Machine-learning estimates, not calculations

Formula, Space group, System, Method, Remark, Result
HfZrO4, Pc, "mobile interstitial Fe in charge state 0, ordered ferroelectric", ML-estimated r2SCAN, -, migration barrier 1.59 eV
molybdenite (MoS2), P63/mmc, vacant S site in the first coordination shell of an extra Li atom between lattice sites, surrogate HSE06, -, "energy lowering upon pairing, v_S(-2) + Li_i(+1) → v_S–Li_i(-1) 1.3 eV"
4H-SiC, P63mc, silver substituting for carbon paired with a phosphorus atom occupying a silicon site, ML-HSE06, -, neutral-state association energy 3.33 eV
diamond cubic Si, Fd-3m, Na interstitial as a nearest neighbour of an extra Si atom between lattice sites, ML-estimated HSE06, shallow levels aren't counted, thermodynamic charge transition level (+1/0) from the valence band 0.64 eV
2H-WS2, P63/mmc, complex of Be at a W site and Mg substituting for W, ML-predicted HSE06, shallow levels aren't counted, ε(-2/-3) referenced to the valence band edge 1.1 eV
α-quartz SiO2, -, Cu at an interstitial site next to Lu occupying one Si site, ML-HSE06, -, binding energy associated with Lu_Si(-1) + Cu_i(+1) → Lu_Si–Cu_i(0) 1.58 eV
rutile SnO2, -, C_O-Lu_Sn pair, estimated HSE06, -, neutral binding energy 3.09 eV
BN, -, "0 state of Ru_i, hexagonal", ML-r2SCAN, -, migration barrier 0.41 eV
bixbyite In2O3, -, Sr_In substitutional defect as a nearest neighbour of K at an interstitial site, ML-predicted HSE06, -, binding energy of the 0 complex 0.54 eV
wurtzite AlN, -, "complex of substitutional As on the N sublattice and an extra, interstitial Ni atom", ML-predicted HSE06, shallow levels aren't counted, transition level above valence band (+2/+1) 1.42 eV
wurtzite ZnO, -, interstitial Zn next to interstitial Zn, ML-estimated HSE06, -, "energy lowering upon pairing, Zn_i(+2) + Zn_i(+2) → Zn_i–Zn_i(+4) -1.61 eV"
HfO2, Pca21, Si at a site normally held by O directly beside the Ta-on-Hf substitution, ML-HSE06, -, reaction energy gain for Si_O(-2) + Ta_Hf(-2) → Si_O–Ta_Hf(-4) 0.63 eV